Output of a DFT surrogate for possibly hypothetical materials (not calculations):

compound	symmetry	theory	mean electron effective mass [m_e]
CdGaAsSe	P3m1	ML-DFT-r2SCAN	0.062